Nitrogen at the antimony position in NdGa8Sb7Pb7O45 [P42nm] was studied in ML-HSE06 (remark: further charges may be stable; 4f levels left out), where its trap level Et − Ev (0/−1) equals 1.8 eV.
Within ML-HSE06, Zn on Ga's site in CuZnGaS3 [Cm] (remark: further charges may be stable) is found to have a trap level Et − Ev (0/−1) of 0.1 eV.
Copper at the germanium position in GeHf3O8 [P3221] was studied in ML-r²SCAN with HSE06 band edges (remark: further charges may be stable), where its trap level Et − Ev (0/−1) equals 1.8 eV.
Within ML-DD-RSH-CAM, a nitrogen vacancy in B1 aluminium nitride (remark: further charges may be stable) is found to have a trap level Et − Ev (0/−1) of 5.6 eV.
Nitrogen at the oxygen position in bismuth vanadium tetraoxide [I41/amd] was studied in ML-HSE06 (remark: further charges may be stable), where its trap level Et − Ev (0/−1) equals 1.2 eV.
Within ML-r²SCAN with HSE06 band edges, an oxygen antisite on the iodine site in yttrium oxide iodide [P4/nmm] (remark: further charges may be stable) is found to have a trap level Et − Ev (0/−1) of 1.4 eV.
Nitrogen at the tellurium position in CdZn4Te4Se [Imm2] was studied in ML-HSE06 (remark: further charges may be stable), where its trap level Et − Ev (0/−1) equals 0.0 eV.
Zinc at the hafnium position in Sr6CaHf(BO3)6 [R-3] was studied in ML-r²SCAN with HSE06 band edges (remark: further charges may be stable), where its trap level Et − Ev (0/−1) equals 1.4 eV.
Nitrogen at the oxygen position in KNa2BO3 [Pmmn] was studied in ML-r²SCAN with HSE06 band edges (remark: further charges may be stable), where its trap level Et − Ev (0/−1) equals 3.3 eV.
Aluminum at the germanium position in germanium disulphide [P21/c] was studied in ML-DD-RSH-CAM (remark: further charges may be stable), where its trap level Et − Ev (0/−1) equals 1.2 eV.
Within ML-r²SCAN with HSE06 band edges, O vacancy in Zr3TiO8 [I-42m] (remark: further charges may be stable) is found to have a trap level Et − Ev (0/−1) of 4.4 eV.